Rough figures, taken from calculations and perturbed at random.

Using approximate DFT-HSE06, we find that the energy difference ΔE for Si-site substitution in the first Si atomic layer, measured from the main interface site for C in place of Ge or Si at the interface of Si0.5Ge0.5 on Si(110) (1.19×10¹⁴ per cm²) (remark: the alloy is an ordered stand-in) is about -0.02 eV.
Our approximate DFT-HSE06 estimate of the site energy w.r.t. the main interface site (substitutional, bulk-like Si) for Si$_{0.5}$Ge$_{0.5}$ on (110) Si with S substitution for either Ge or Si at the interface (1.19·10¹⁴ at./cm²) (remark: the alloy is an ordered stand-in) is 0.09 eV.
Our approximate DFT-HSE06 estimate of the (+2/0) charge transition level above the VBM for Hf on Zr's site next to interstitial O in monoclinic ZrO2 (P21/c) is 0.6 eV.
If you need the energy of segregation to the interface from within Si$_{0.25}$Ge$_{0.75}$ for O in an interfacial interstitial site of the Ge-on-Si$_{0.25}$Ge$_{0.75}$(001) heterostructure (1.59·10¹⁴ at./cm²) (remark: the alloy is an ordered stand-in), approximate DFT-r2SCAN gives 0.03 eV.
For the segregation energy E$_{seg}$ from the bulk for the indium dopant replacing silicon at site 4 of atomic plane 2 (coordinated by 4 Si) at the interface between silicon and amorphous Ti$_{0.50}$Si$_{0.50}$, sample 24, the approximate r2SCAN (VASP, relaxed) value is about -0.7 eV.
